Rough figures, taken from calculations and perturbed at random

Within approximate HSE06 hybrid DFT, the H-P pair (H(i)–P(Si)) in alpha-quartz SiO2 (space group P3221) (remark: the host may rearrange around P_Si–H_i(-2)) is found to have a transition level below conduction band (0/-2) of 1.34 eV.

Ti on Hf's site next to Y on Hf's site in HfSiO4 (space group I41/amd) was studied in approximate HSE06 hybrid DFT, where its transition level above valence band (0/-1) equals 0.1 eV.

Within approximate HSE06 hybrid DFT, the N-P pair (N(i)–P(Si)) in 4H-SiC (remark: N_i can rearrange into a lower defect) is found to have a binding energy (positive if they attract) (P_Si(+1) + N_i(0) → P_Si–N_i(+1)) of 0.58 eV.

The In-B pair (InGa–BGa) in GaN was studied in approximate HSE06 hybrid DFT, where its transition level above valence band (+1/0) equals 0.37 eV.

The Mg-Lu pair (MgHf–LuHf) in monoclinic HfO2 was studied in approximate HSE06 hybrid DFT (remark: the host may rearrange around Lu_Hf–Mg_Hf(+2); the host may rearrange around Lu_Hf–Mg_Hf(+1)), where its transition level above valence band (+2/+1) equals 0.18 eV.

The S-Mg pair (SO–MgGa) in β-Ga2O3 was studied in approximate HSE06 hybrid DFT (remark: S_O(+4) may not be converged; the host may rearrange around S_O(+4)), where its binding energy (positive if they attract) (Mg_Ga(-1) + S_O(+4) → Mg_Ga–S_O(+3)) equals 1.8 eV.

The H-Mg pair (H(i)–Mg(Al)) in alpha-Al2O3 (space group R-3c) was studied in approximate HSE06 hybrid DFT, where its transition level above valence band (0/-2) equals 5.37 eV.

Within approximate HSE06 hybrid DFT, the Ti-Sc pair (TiHf–ScHf) in ordered Hf0.5Zr0.5O2 (space group Pc) (ordered mixed crystal) (remark: the host may rearrange around Sc_Hf–Ti_Hf(+1); the host may rearrange around Sc_Hf–Ti_Hf(+2)) is found to have a transition level above valence band (+2/+1) of 0.54 eV.

Within approximate HSE06 hybrid DFT, Ca on Zr's site next to N on O's site in monoclinic ZrO2 (space group P21/c) (remark: Ca_Zr–N_O(+5) may not be converged) is found to have a transition level above valence band (+5/+3) of 0.69 eV.